Properties predicted by machine learning for real and hypothetical materials.

With ML-r2SCAN+rVV10 with HSE06 band edges, we obtain for a Ni$_{Zn}$ center in Zn$_2$TeSe in P-4m2 (in the growth that favours it most) (remark: further charges may be stable) a defect formation energy at the valence band maximum (q = -1) of 1.9 eV. With ML-r2SCAN with HSE06 band edges, we obtain for a V$_{Te}$ center in Ti$_2$Ni$_2$TePt in I-42d (in the growth that favours it most) (remark: further charges may be stable) a defect formation energy at the valence band maximum (q = -1) of 4.3 eV. Calculations on a Sb$_{Sn}$ center in Ca$_3$SnO in Pm-3m (in the growth that favours it most) with ML-r2SCAN with HSE06 band edges (remark: further charges may be stable) yield a defect formation energy at the valence band maximum (q = -1) of 1.7 eV. Calculations on a P$_{Si}$ center in Ca$_2$Si (dicalcium silicide) in P2$_1$/c (in the growth that favours it most) with ML-r2SCAN with HSE06 band edges (remark: further charges may be stable) yield a defect formation energy at the valence band maximum (q = -1) of 1.8 eV.